Rough figures, taken from calculations and perturbed at random

hafnon (hafnium silicate), Al_Si-V_O complex / approximate HSE / pair binding energy for EF = Ev + Eg/2 (energy released on pairing): 0.52 eV
diamond-cubic Ge (space group Fd-3m), N on Ge's site next to a vacancy of Ge / approximate HSE / pair binding energy for N_Ge⁰ + V_Ge⁻ → (N_Ge-V_Ge)⁻ (energy released on pairing): 1.85 eV
GaN (gallium nitride), O_N-Sn_Ga complex / approximate HSE / (2+/0) charge transition level above the VBM: 2.46 eV
monoclinic hafnium oxide, Lu_Hf-Nb_Hf complex / approximate HSE / pair binding energy for neutral pair from neutral constituents (energy released on pairing): 3.19 eV
ZnTe (space group F-43m), P migration by the interstitial mechanism, zinc-blende, charge -1 / approximate r²SCAN (remark: The final single points moved r2SCAN's barrier by -0.15 eV, so it depends on the k-points, or on which electronic state a run finds) / migration barrier at least along [1 0 -1]: 0.58 eV
zircon (ZrSiO4), F_O-La_Zr complex / approximate HSE (remark: F_O–La_Zr(-2) has rearranged away from the named sites; the host may rearrange around F_O–La_Zr(-2); the host may rearrange around F_O(-1)) / pair binding energy for Fermi level at the host's own trapped electron's level (energy released on pairing): -0.26 eV
ZnO (zinc oxide), S_O-Si_Zn complex / approximate HSE / pair binding energy for S_O⁰ + Si_Zn²⁺ → (S_O-Si_Zn)²⁺ (energy released on pairing): -0.69 eV
sapphire (alumina), N_O-N_O complex / approximate HSE (remark: N_O–N_O(+4) may not be converged; the host may rearrange around N_O–N_O(+4); N_O(+4) may not be converged) / pair binding energy for p-type limit, EF = Ev (energy released on pairing): 0.52 eV
beta-gallium oxide (space group #12), C_O-Li_i complex / approximate HSE (remark: the host may rearrange around C_O–Li_i(+4)) / pair binding energy for C_O³⁺ + Li_i⁺ → (C_O-Li_i)⁴⁺ (energy released on pairing): -0.42 eV
GaAs (gallium arsenide), Mg_Ga-Zn_Ga complex / approximate HSE / pair binding energy for Mg_Ga⁻ + Zn_Ga⁻ → (Mg_Ga-Zn_Ga)²⁻ (energy released on pairing): -0.54 eV
bixbyite indium oxide (space group #206), Sn_In-W_In complex / approximate HSE / (4+/3+) charge transition level above the VBM: 2.13 eV
InGaZnO4 (IGZO) (space group #10), N_O-Zn_Ga complex, ordered arrangement of the alloy atoms / approximate HSE (remark: N_O–Zn_Ga(+3) may not be converged; the host may rearrange around N_O–Zn_Ga(+2)) / (3+/2+) charge transition level above the VBM: 1.12 eV
β-silicon nitride, O_N-O_i complex / approximate HSE (remark: the host may rearrange around O_i(-2)) / pair binding energy for O_N⁺ + O_i²⁻ → (O_N-O_i)⁻ (energy released on pairing): 3.37 eV
2H-MoS2 (space group P63/mmc), vacancy of Mo next to interstitial H / approximate HSE (remark: v_Mo–H_i(-3) may not be converged) / pair binding energy for V_Mo²⁻ + H_i⁻ → (V_Mo-H_i)³⁻ (energy released on pairing): 2.03 eV
3C-SiC (space group F-43m), Al on Si's site next to C on Si's site / approximate HSE / pair binding energy for Al_Si⁻ + C_Si⁰ → (Al_Si-C_Si)⁻ (energy released on pairing): -0.22 eV
monoclinic zirconia, Sr_Zr-Sr_Zr complex / approximate HSE (remark: the host may rearrange around Sr_Zr–Sr_Zr(0); the host may rearrange around Sr_Zr(0)) / pair binding energy for Sr_Zr⁰ + Sr_Zr⁰ → (Sr_Zr-Sr_Zr)⁰ (energy released on pairing): 1.12 eV
hexagonal lanthanum oxide, F_O-Sr_La complex / approximate HSE (remark: the host may rearrange around Sr_La(+1)) / pair binding energy for Fermi level at the host's own trapped hole's level (energy released on pairing): 0.09 eV
sinoite (disilicon dinitride oxide), O_N-V_Si complex / approximate HSE (remark: O_N–v_Si can rearrange into a lower defect) / (+/0) charge transition level above the VBM: 0.65 eV
Si (silicon), As_Si-C_i complex / approximate HSE / pair binding energy for As_Si⁺ + C_i⁻ + e⁻ → (As_Si-C_i)⁻ (energy released on pairing): 0.72 eV
alpha-beryllium oxide, V_Be-V_Be complex / approximate HSE (remark: v_Be–v_Be(-4) may not be converged; v_Be–v_Be can rearrange into a lower defect) / pair binding energy for n-type limit, EF = Ec (energy released on pairing): -2.15 eV
zinc blende boron arsenide, interstitial hafnium (Hf_i) diffusion, charge state +2 / approximate r²SCAN / Em (3D): 2.74 eV
LiTaO3 (space group R3c), W migration by the interstitial mechanism, rhombohedral, charge +6 / approximate r²SCAN (remark: In r2SCAN a form with the displaced host atom further from the guest, or the host further rearranged, lies up to 0.2 eV below the lowest compact form; In r2SCAN the search met a form with two or more host atoms on other elements' sites, 3.4 eV under the path's top; The lowest form's or the saddle's largest moves, in the smaller cell and then in HSE06, add up to over 0.8 Å, so HSE06's value is less sure) / Em (3D): 4.7 eV
ordered Hf0.5Zr0.5O2 (space group #7), Al_Hf-La_Zr complex, ordered arrangement of the alloy atoms / approximate HSE (remark: the host may rearrange around Al_Hf–La_Zr(+1); a lower state of Al_Hf–La_Zr(+1) may be missing; Al_Hf–La_Zr can rearrange into a lower defect; the host may rearrange around La_Zr(+1)) / pair binding energy for Al_Hf⁰ + La_Zr⁺ → (Al_Hf-La_Zr)⁺ (energy released on pairing): 1.72 eV
AlN (aluminum nitride), Zn_Al-V_N complex / approximate HSE / pair binding energy for Zn_Al⁻ + V_N⁻ → (Zn_Al-V_N)²⁻ (energy released on pairing): 0.69 eV